ML-r²SCAN on a learned potential's paths predicts that Cd vacancy diffusion in tetragonal CdGeP2 (space group I-42d) (ion charge: 2, path: the easiest) has a migration energy ΔEm of 0.90 eV.
ML-r²SCAN+U on a learned potential's paths gives O(i) diffusion in tetragonal FeCuO2 (space group P41212) (ion charge: -2, path: the easiest) a migration energy ΔEm of 0.73 eV.
ML-r²SCAN+rVV10 on a learned potential's paths predicts that Ag(i) diffusion in orthorhombic AgScBaTe3 (space group Cmcm) (ion charge: 1, path: the easiest) has a migration energy ΔEm of 0.59 eV.
ML-HSE06 on a learned potential's paths gives C(i) diffusion in monoclinic C8H7ClFNO (space group Cc) (ion charge: 2, path: the easiest) a migration energy ΔEm of 0.71 eV.
ML-HSE06 on a learned potential's paths predicts that Mg migration by the vacancy mechanism in MgSeS3 (space group Pnma) (charge: 2, path: the easiest) has a migration energy ΔEm of 1.21 eV.
ML-HSE06 on a learned potential's paths gives Gd vacancy diffusion in cubic Gd2O3 (ion charge: 3, path: the easiest) a migration energy ΔEm of 2.45 eV.
ML-HSE06 on a learned potential's paths gives In vacancy diffusion in tetragonal VInO4 (space group I41/amd) (ion charge: 3, path: the easiest) a migration energy ΔEm of 2.02 eV.
ML-HSE06 on a learned potential's paths predicts that O vacancy diffusion in cubic MnO (space group Fm-3m) (ion charge: -2, path: the easiest) has a migration energy ΔEm of 1.35 eV.
ML-r²SCAN on a learned potential's paths predicts that S migration by the interstitial mechanism in HgZnBe2S4 (space group I-42m) (path: the easiest) has a migration energy ΔEm of 0.49 eV.
ML-r²SCAN on a learned potential's paths gives Zn vacancy diffusion in hexagonal GaZn3 (space group P63/mmc) (path: the easiest) a migration energy ΔEm of 0.26 eV.
ML-r²SCAN on a learned potential's paths predicts that Be migration by the interstitial mechanism in Sr3BeO4 (space group Pnma) (charge: 3, path: the easiest) has a migration energy ΔEm of 0.93 eV.
ML-r²SCAN on a learned potential's paths gives Li migration by the interstitial mechanism in LiTa3Au8 (space group C2/c) (charge: 1, path: the easiest) a migration energy ΔEm of 0.35 eV.